Machine-learning estimates, not calculations

According to ML-HSE06, F on O's site next to Lu on Hf's site in HfO2 (space group Pca21) has a binding energy with the Fermi level at the host's own trapped hole's level of 0.11 eV.